1. Sc4InC2Bi (space group P-6m2): ML-r²SCAN shear modulus 59 GPa
2. Sn$_{6}$Ga$_{2}$V$_{6}$LaCa$_{6}$ (space group #191): ML-r²SCAN shear modulus 41.5 GPa